CaSe2 (space group C2/c, No. 15) by ML-r²SCAN+rVV10 => electron effective mass m* 0.231 m_e
VPrBr6 (space group P-31m, No. 162) by ML-r²SCAN+U+rVV10 => electron effective mass m* 7.7 m_e
InLi9Na6Rb14O16 (space group P1, No. 1) by ML-r²SCAN => electron effective mass m* 0.46 m_e
Cs2RbPaO4 (space group Pmm2) by ML-r²SCAN => electron effective mass m* 1.52 m_e